Machine-learning estimates, not calculations

With surrogate r2SCAN+rVV10, we obtain for Co2FeSi(110) on bcc W(111) a work of separation of 5.22 J/m².

Calculations on TaB(010) on CaCN2(11-20) with surrogate r2SCAN+rVV10 (remark: this method failed a lab check: work of separation) yield a work of separation of 1.77 J/m².

With surrogate r2SCAN+rVV10, we obtain for Pmn21 WTe2(001) on P63/mmc Nb2GaC(10-10) a work of separation of 0.86 J/m².

Calculations on YAg(110) on Cu2GeS3(010) with surrogate r2SCAN+rVV10 (remark: this method failed a lab check: work of separation) yield a work of separation of 2.45 J/m².

Calculations on Ni3Si(110) on Fe2B(101) with surrogate r2SCAN+rVV10 yield a work of separation of 5.34 J/m².

With surrogate r2SCAN+rVV10, we obtain for ScAl3(100) on Si3Ge(210) [diamond structure (310)] (remark: this method failed a lab check: work of separation) a work of separation of 2 J/m².

Calculations on ScNi2(100) on ThS2(011) with surrogate r2SCAN+rVV10 (remark: this method failed a lab check: work of separation) yield a work of separation of 2.01 J/m².

Calculations on Cu(110) on V3B2(201) with surrogate r2SCAN+rVV10 yield a work of separation of 3.8 J/m².